A fitted model's guesses

Calculations on NdTa3O6 (P6322) with ML-r2SCANh yield a static dielectric constant of 12.3.
With ML-r2SCAN+rVV10 with HSE06 band edges, we obtain for a film of Mo2B (101) on Y2O3 (110) (remark: this method failed a lab check) an electron barrier of 1.60 eV.